Output of a DFT surrogate for known or invented materials.

Calculations on Ga5O4Ru (space group P21/c, No. 14) with ML-r2SCAN yield a bulk modulus B of 123 GPa. Calculations on amorphous B0.6Si0.4O1.7 on InP with ML-r²SCAN with hybrid band edges (remark: a learned potential made the glass; this method failed a lab check) yield an E_c(B0.6Si0.4O1.7) - E_c(InP) of 4.89 eV. Calculations on a NiB(110)/BaSnO3(100) junction with ML-r²SCAN+rVV10 (remark: this method failed a lab check) yield a work of separation of 2.18 J/m^2. With ML-r²SCAN+rVV10, we obtain for K2LiLuCl6 (space group Fm-3m) a formation energy from the elements of -2.43 eV per atom. With ML-HSE06 + SOC, we obtain for the junction between InxAl1−xN (x = 0.125) and InxAl1−xN (x = 0.1875) on GaN(0001) (remark: this method failed a lab check) an E_v(In0.125Al0.875N) - E_v(In0.1875Al0.8125N) of -0.16 eV. Calculations on RuGa/ZnTe(001) with ML-r2SCAN yield an interfacial energy per unit area (γ_int) of 0.87 J/m^2. With ML-r2SCAN, we obtain for a HfMn gate on ZrO2 (remark: a learned potential made the glass) an unrelaxed W_ad of 3.98 J/m^2. Calculations on CrGa6PtW2Zr10 (space group Pm, No. 6) with ML-r2SCAN yield a plasma energy of 2.04 eV.